Machine-learning estimates for possibly hypothetical materials (not first-principles results)

Within ML-DFT-r2SCAN, crystalline Sc deposited on a-Al₂O₃, with 2 interfacial O atoms per nm² (remark: a learned potential made the glass; this method failed a lab check) is found to have a WF_eff of 3.31 eV.

Pt₃Mg deposited on a-ZrO₂, with 7 interfacial O atoms per nm² was studied in ML-DFT-r2SCAN (remark: a learned potential made the glass; this method failed a lab check), where its WF_eff equals 5.47 eV.